Values estimated by a neural network for possibly hypothetical materials (not simulated directly)

| formula | space group | functional | first moment of the normalized phonon density of states [cm⁻¹] |
|---|---|---|---|
| monoclinic Li₂BeV₂O₇ | C2/c | ML-r2SCAN | 447 |
| CaPdP | P63/mmc | ML-r2SCAN | 172 |
| triclinic MgFeV₂O₇ | P1̄ | ML-r²SCAN+U | 395 |
| trigonal CdSnTe₂ | P3m1 | ML-r²SCAN+rVV10 | 89 |
| perovskite calcium ruthenium trioxide | - | ML-r2SCAN | 334 |
| orthorhombic TlMo₂S₂Cl₇ | Pmmn | ML-r²SCAN+U+rVV10 | 195 |
| monoclinic PbGe₃S₄ | Pm | ML-r²SCAN+rVV10 | 167 |
| SrAlS3 | P-1 | ML-r2SCAN | 225 |
| orthorhombic SrCa₂WN₄ | Pbca | ML-r2SCAN | 332 |
| C14 TiMn₂ | - | ML-r2SCAN | 214 |
| monoclinic MnCo₂SiO₄ | Cm | ML-r²SCAN+U | 369 |
| hexagonal VCu₂ | P6/mmm | ML-r2SCAN | 197 |
| Mn7FeO11 | C2/m | ML-r²SCAN+U | 352 |
| monoclinic Se₄H₅FO₂ | P2₁/c | ML-r²SCAN+rVV10 | 738 |
| monoclinic Sr₂TbIrO₆ | P2₁/c | ML-r2SCAN | 294 |
| tetragonal zinc germanate | I4̄2d | ML-r2SCAN | 366 |
| trigonal Ba₂Mn₂PtN₂F₆ | P3̄1c | ML-r²SCAN+rVV10 | 249 |
| GdInF6 | R-3 | ML-r2SCAN | 239 |
| K2CoScO4 | P-3m1 | ML-r²SCAN+U | 337 |
| monoclinic CuCo₂Br₈ | C2/m | ML-r2SCAN | 121 |
| monoclinic Ba₆RaCS₂O₁₅ | C2/c | ML-r2SCAN | 379 |
| monoclinic Si(TeO₄)₂ | C2/m | ML-r²SCAN+rVV10 | 454 |
| cubic PtMg₂ | Fm3̄m | ML-r2SCAN | 185 |
| orthorhombic ZnY₃O₈ | Iba2 | ML-r²SCAN+U | 330 |
| K2CrOF5 | Cmcm | ML-r²SCAN+U | 275 |
| trigonal tristrontium dibismuthide | P3̄m1 | ML-r²SCAN+rVV10 | 82 |
| rhombohedral Sc₂Zn₁₂Ru₆Rh₂Au₇ | R3̄m | ML-r2SCAN | 146 |
| orthorhombic Ca₃CoAs₃ | Cmce | ML-r²SCAN+rVV10 | 158 |
| NaMg(SeO4)F | C2/c | ML-r2SCAN | 375 |
| tetragonal ZrIr₃ | I4/mmm | ML-r2SCAN | 145 |
| Ge5S6 | F-43m | ML-r²SCAN+rVV10 | 190 |
| monoclinic scandium niobate | P2/c | ML-r2SCAN | 381 |